Estimates for ideal, clean interfaces

| Crystal | Theory | Separation work [J m-2] |
|---|---|---|
| ErAuSn(110) covered by GaAs(110) | ML-r2SCAN+rVV10 | 1.47 |